Calculated results with some random noise added

Calculations on C on O's site next to C on O's site in monoclinic ZrO2 (P21/c) with approximate HSE06 (remark: C_O–C_O(+8) has rearranged away from the named sites; C_O–C_O(+8) may not be converged; C_O–C_O(+6) may not be converged; a level of C_O–C_O may be missing) yield a transition level above valence band (+8/+6) of 1.09 eV.

Calculations on the Ca(Hf)-Y(Hf) associate in monoclinic HfO₂ with approximate HSE06 (remark: the host may rearrange around Ca_Hf–Y_Hf(0); the host may rearrange around Ca_Hf–Y_Hf(-1)) yield a transition level above valence band (0/-1) of 1.25 eV.